Surrogate-model predictions

With ML-r2SCAN+rVV10, we obtain for orthorhombic PtSi(011)/cubic LaRu2(100) a separation work of 3.41 J m⁻².
With ML-r2SCAN+rVV10, we obtain for orthorhombic Ag2GeS3(110)/orthorhombic Ba2ZnAs2(010) a separation work of 1.19 J m⁻².
Calculations on P6/mmm YCu5(11-21) on C2/m TaAs2(10-1) with ML-r2SCAN+rVV10 yield a separation work of 2.27 J m⁻².
Calculations on tetragonal NbP(001)/monoclinic Ni5Ge3(110) with ML-r2SCAN+rVV10 yield a separation work of 4.03 J m⁻².